These calculated values have been blurred a little, so none is exact.

Within approximate r2SCAN, the complex binding energy (energy released on pairing) for Vac_N⁺¹ + Hᵢ⁰ → (Vac_N-Hᵢ)⁺¹ for the (Vac_N + Hᵢ) complex in c-boron nitride (remark: v_N–H_i can rearrange into a lower defect; v_N can rearrange into a lower defect) comes to 4.44 eV.
Next is Vac_N-mediated O_N diffusion in WC-type tantalum nitride, where approximate r2SCAN puts the ΔEm for migration in the (0 0 1) plane at about 4.09 eV.
Estimated VBO (AlSb − InAs₀.₈₇₅Sb₀.₁₂₅) for the interface of AlSb with InAsSb (12.5% Sb) grown on GaSb(001) (approximate HSE06 with spin–orbit coupling): about 0.15 eV.
Using approximate r2SCAN+rVV10 with HSE06 band edges, we find that the ΦBp for an orthorhombic SrSn(001) contact on cubic La₂O₃(110) (remark: this method failed a lab check: a barrier's change between two metals on one substrate) is about 3.39 eV.
What does approximate r2SCAN give for the vacancy formation energy of Vac_Cu-mediated Pd_Cu diffusion in Cu (copper)? about 1.0 eV.
The approximate r2SCAN+rVV10 with HSE06 band edges data give the CBO (ZrNI − ZrNCl) for a ZrNI/ZrNCl van der Waals heterostructure as about 0.47 eV.
Here the CBO (GaP₀.₇₅Sb₀.₂₅ − AlAs₀.₈₇₅P₀.₁₂₅) for AlAs0.875P0.125/GaP0.75Sb0.25 on GaAs(110) is given by approximate HSE06 with spin–orbit coupling as 0.17 eV.
For a system consisting of Ga substituting for Ge or Si at the Si₀.₅Ge₀.₅/Si(110) heterointerface (1.19×10¹⁴ per cm²) (remark: the alloy is an ordered stand-in), the approximate r2SCAN energy difference ΔE for Ge-site substitution in the first Si₀.₅Ge₀.₅ atomic layer, measured from the main interface site is about 0.01 eV.
System: interfacial Mn occupying Al or Ga lattice sites in the Al₀.₂₅Ga₀.₇₅As/GaAs(001) heterostructure (1.56×10¹⁴ per cm²); functional: approximate r2SCAN; impurity energy difference (Al₀.₂₅Ga₀.₇₅As bulk minus GaAs bulk): about -0.09 eV.
Method: approximate HSE06; property: ΔEm for migration in the (0 0 1) plane; structure: ruthenium interstitial migration in AlN (aluminum nitride) (+2 charge state); value: about 3.53 eV.
The approximate HSE06 functional places the complex binding energy (energy released on pairing) for neutral pair from neutral constituents for the (As_Ge + Hᵢ) complex in tetragonal germanium dioxide at about 1.4 eV.
We report the approximate HSE06 (-1/-2) thermodynamic transition level below the conduction band edge for Al on Y's site next to a vacancy of O in cubic Y2O3 (Ia-3) as 0.67 eV.
Within approximate r2SCAN, the impurity segregation energy (interface minus bulk In₀.₅Al₀.₅As) for interfacial As-site Te in the In₀.₅Al₀.₅As/In₀.₅Ga₀.₅As(001) heterostructure (0.72×10¹⁴ per cm²) comes to -0.2 eV.
For the VBO (β-Al₀.₂₅Ga₁.₇₅O₃ − β-Al₁.₂₅In₀.₂₅Ga₀.₅O₃) of the interface of β-(Al₀.₁₂₅Ga₀.₈₇₅)₂O₃ with β-Al₁.₂₅In₀.₂₅Ga₀.₅O₃ grown on β-Al₁.₂₅In₀.₂₅Ga₀.₅O₃(2̄01) (remark: this method failed a lab check: barrier for holes), approximate dielectric-dependent hybrid with spin–orbit coupling yields 0.11 eV.
We report the approximate r2SCAN solute–vacancy binding energy Eb (Eb > 0 for attraction) for Vac_Ag-mediated Mn_Ag diffusion in Ag (silver) as 0.0 eV.
For the CBO (MoSe₂ − AlInAs₂) of P63/mmc MoSe2(0001) on P-4m2 AlInAs2(112) [zincblende (110)], approximate r2SCAN+rVV10 with HSE06 band edges yields about -0.21 eV.
